Estimated by a model fitted to DFT

1. rhombohedral perovskite lanthanum aluminum oxide, complex of lithium incorporated on the aluminum sublattice and a sodium interstitial: ML-HSE06 pairing energy (positive means attraction) for (Li_Al–Naᵢ)¹⁻ formed from Li_Al²⁻ + Naᵢ¹⁺ 0.73 eV
2. B1 magnesia, complex of fluorine incorporated on the oxygen sublattice and iodine incorporated on the oxygen sublattice: ML-estimated HSE06 pairing energy (positive means attraction) for (F_O–I_O)²⁺ formed from F_O¹⁺ + I_O¹⁺ -0.12 eV
3. bixbyite indium sesquioxide, complex of copper incorporated on the indium sublattice and a vanadium interstitial: ML-estimated HSE06 pairing energy (positive means attraction) for neutral pair from neutral constituents 4.88 eV
4. m-hafnium dioxide, complex of iron incorporated on the hafnium sublattice and strontium incorporated on the hafnium sublattice: ML-estimated HSE06 pairing energy (positive means attraction) for EF = Ev + Eg/2 -0.13 eV
5. wurtzite GaN [P63mc], Mn on Ga's site next to interstitial Cu: ML-HSE06 pairing energy (positive means attraction) for neutral pair from neutral constituents 2.65 eV
6. α-Al2O3 [R-3c], C on Al's site next to interstitial F: ML-HSE06 pairing energy (positive means attraction) for EF = Ev + Eg/2 1.89 eV
7. low quartz (silicon dioxide), complex of a silicon monovacancy and a potassium interstitial: ML-HSE06 pairing energy (positive means attraction) for (V_Si–Kᵢ)³⁻ formed from V_Si⁴⁻ + Kᵢ¹⁺ 5.21 eV
8. wurtzite aluminium nitride [P6₃mc], complex of arsenic incorporated on the aluminum sublattice and a nitrogen monovacancy: surrogate HSE06 pairing energy (positive means attraction) for p-type limit, EF = Ev -2.12 eV
9. monoclinic ZrO2 [P21/c], Y on Zr's site next to interstitial Cr: estimated HSE06 pairing energy (positive means attraction) for neutral pair from neutral constituents 3.87 eV
10. indium gallium zinc oxide [P2/m], complex of scandium incorporated on the gallium sublattice and tungsten incorporated on the zinc sublattice, ordered mixed crystal: ML-estimated HSE06 pairing energy (positive means attraction) for neutral pair from neutral constituents 0.09 eV
11. 4H-carborundum [P6₃mc], complex of gold incorporated on the silicon sublattice and silicon on the carbon site: ML-HSE06 pairing energy (positive means attraction) for neutral pair from neutral constituents 1.68 eV
12. 2H-molybdenum(IV) sulfide [P6₃/mmc], complex of oxygen incorporated on the sulfur sublattice and zinc incorporated on the molybdenum sublattice: surrogate HSE06 pairing energy (positive means attraction) for p-type limit, EF = Ev 0.38 eV